# Output of a DFT surrogate for known or invented materials (not calculations)

We ran ML-r2SCAN+rVV10 with HSE06 band edges on molybdenum(110) on a gadolinium oxide (110) substrate (remark: this method failed a lab check; 4f levels left out) and found that its ΦBn is 1.45 eV.
We ran ML-r2SCAN on tetragonal AlMn2TbGe2(102) surface (P42/nmc) and found that its vacuum work function is 3.97 eV.
When monoclinic CaCo3V4O14(010) surface (P21/c) is calculated with ML-r2SCAN+U, the VBM depth below vacuum is 6.73 eV.
When cubic Mn6Sc14Si7Ge2 (F-43m) is calculated with ML-r2SCAN, the compression modulus is 86 GPa.
When rhombohedral Bi2Te2O (R-3m) is calculated with ML-r2SCAN+rVV10 (remark: without LO-TO splitting), the maximum zone-center phonon frequency (no LO-TO splitting) is 361 cm-1.
When scandium dodecaboride in contact with 6H-SiC(0001) is calculated with ML-r2SCAN with HSE06 band edges (remark: this method failed a lab check), the ΦBn is 0.81 eV.
We ran ML-HSE06 + spin-orbit coupling on a SiGe (Ge fraction 0.15625)/SiGe (Ge fraction 0.875) heterostructure, pseudomorphic on AlAs(001) (remark: this method failed a lab check) and found that its conduction band discontinuity ΔEc (positive if higher in Si0.125Ge0.875) is 0.59 eV.
We ran ML-r2SCAN+rVV10 on amorphous 84SnO2–10GeO2–6ZrO2 (mol%) (remark: a learned potential made the glass) and found that its mass density (ρ) is 6.30 g cm⁻³.